# A fitted model's guesses (not calculations)

Formula & Symmetry & Theory & K0 [GPa] \\
\hline
Ba6Ni2O33Tb6Ti6Zn4 & P4/mmm, no. 123 & ML-r2SCAN meta-GGA & 158 \\
Fe6NbSc12 & Im-3, no. 204 & ML-r2SCAN meta-GGA & 69 \\
FeLa3Sr & Pm-3m, no. 221 & ML-r2SCAN meta-GGA & 27.9 \\
VTi3Fe2Al6 & R3m & ML-r2SCAN meta-GGA & 123 \\
AsS3Sc4 & Cmcm, no. 63 & ML-r2SCAN meta-GGA & 100 \\
C7La5P3S7Zr12 & Cm, no. 8 & ML-r2SCAN meta-GGA & 130 \\
P2Sr & P4_32_12, no. 96 & ML-r2SCAN meta-GGA & 41.6 \\
CuFeMn2O12W3 & Cmcm, no. 63 & ML-r2SCAN meta-GGA & 163 \\